Approximate values from a learned model for real and hypothetical materials:

ML-r2SCAN meta-GGA run on MnRhSb (P6₃/mmc, #194) finished: interband contribution to ε2 at 2 eV = 16
ML-r2SCAN meta-GGA run on BiGe₆In₃Mg₂ (P4/mmm, #123) finished: interband contribution to ε2 at 2 eV = 27
ML-r2SCAN meta-GGA run on Ca12MgGa4Cu9Pd4 (Pm) finished: interband contribution to ε2 at 2 eV = 10
ML-r2SCAN meta-GGA run on Ge₃Nb₃Pt (P2₁/m, #11) finished: interband contribution to ε2 at 2 eV = 22